Surrogate-model predictions

compound; symmetry; system; functional; remark; result
zinc-blende ZnS; F-43m; nearest-neighbor pair of Mn substituting for Zn and Ba substituting for Zn; ML-predicted HSE06; -; binding energy (positive if they attract) (between neutral defects) 0.13 eV
beta-Si3N4; P63/m; first-neighbour pair formed by a single Nb atom replacing Si and Re occupying one Si site; surrogate HSE06; shallow levels aren't counted; transition level above valence band (0/-1) 3.93 eV
quartz (SiO2); P3221; nearest-neighbour pair of one K atom in an interstitial position and an extra O atom between lattice sites; ML-HSE06; -; binding energy (positive if they attract) (between neutral defects) 5.04 eV
alpha-quartz GeO2; P3121; Ca at a site normally held by Ge directly beside the Mg_Ge substitutional defect; surrogate HSE06; -; pair binding energy at total charge -1 2.26 eV
wurtzite GaN; -; complex of a Be interstitial and a Li_i interstitial; surrogate HSE06; -; binding energy with pair and constituents neutral -0.13 eV
crystalline InGaZnO4, with Ga and Zn ordered in rows; -; Sr on In's site next to a vacancy of Zn; surrogate HSE06; -; binding energy for E_F pinned at the conduction band's bottom -0.5 eV
zinc-blende GaAs; F-43m; Si on As's site next to interstitial vanadium (V, which isn't a vacancy); ML-estimated HSE; shallow levels aren't counted; donor level (+/0) above Ev 0.75 eV
rock-salt MgO; -; As at a site normally held by Mg as a nearest neighbour of a single O vacancy; estimated HSE06; -; binding energy (positive if they attract) (As_Mg(+3) + v_O(+2) → As_Mg–v_O(+5)) -2.13 eV